{"compound": "FrSc3TcF17", "space_group": "Cm", "method": "ML-HSE06", "predicted energy band gap [eV]": 2.7}
{"compound": "ScGaSiO5", "space_group": "Pnnm", "method": "ML-HSE06", "predicted energy band gap [eV]": 5.9}